Compound	Space group	Theory	Resistivity–mean free path product along the best axis [×10⁻¹⁶ Ω m²]
Hf2SnC	P6_3/mmc	ML-r2SCAN meta-GGA	11.5
RuPdAl2	P4/mmm	ML-r2SCAN meta-GGA	15.0
VRh2Ir	Cmcm	ML-r2SCAN meta-GGA	10.0
GaTa2W8	C2/m	ML-r2SCAN meta-GGA	13.7
La5Mn2Pd4Pt	Cm	ML-r2SCAN meta-GGA	25.1
UZn3Tc2Ni18	P6_3/mmc	ML-r2SCAN meta-GGA	18.5
Hf6GaAs2	P-62m	ML-r2SCAN meta-GGA	20.3
Y4Rh2Ga5	P2/m	ML-r2SCAN meta-GGA	11.7
Y2IrGa	P-3m1	ML-r2SCAN meta-GGA	12.9
Ba2Pd7FeP3	P4/mmm	ML-r2SCAN meta-GGA	16.7
Ca4Cu3Au	Pmm2	ML-r2SCAN meta-GGA	11.4
Nb3Fe7CoAl	P3m1	ML-r2SCAN meta-GGA	19.3
V2CrIr3W18	P4/mmm	ML-r2SCAN meta-GGA	11.3
NbCrIrRh5	P1	ML-r2SCAN meta-GGA	11.8
Sr2Ce8MnNi3S14	Pmm2	ML-r2SCAN meta-GGA	58.2
Sr3Ag6SnGe2Au3	C2/m	ML-r2SCAN meta-GGA	17.0
SrLaIn4Pt2	R-3m	ML-r2SCAN meta-GGA	16.0
YRhAs2	I4/mmm	ML-r2SCAN meta-GGA	13.5
Sc8SbAs3Te4	R-3m	ML-r2SCAN meta-GGA	18.2
ScNiIrSn	I-4m2	ML-r2SCAN meta-GGA	31.0
CrPd6Ga5	Cmmm	ML-r2SCAN meta-GGA	13.2
Mn3Fe2Si3	P63/mcm	ML-r2SCAN meta-GGA	17.5
Ca3Mn3Ni6Mo2P7	R3	ML-r2SCAN meta-GGA	39.4
Ti3CrMn2	P4/mmm	ML-r2SCAN meta-GGA	7.3
Ba6Ca2HfZr4Sn3	P-6m2	ML-r2SCAN meta-GGA	39.3
ZrTa2C2	C2/c	ML-r2SCAN meta-GGA	12.6
Tb2GaSi	P2_1/m	ML-r2SCAN meta-GGA	11.5
Lu2ZnP	P2_1/m	ML-r2SCAN meta-GGA	12.0
BaSrMg8B2	P6/mmm	ML-r2SCAN meta-GGA	14.4
ScSbAl	Pnma	ML-r2SCAN meta-GGA	18.7
Ra3TlPt2O9	P-3m1	ML-r2SCAN meta-GGA	37.5
Rh5S8	P2_1/c	ML-r2SCAN meta-GGA	39.2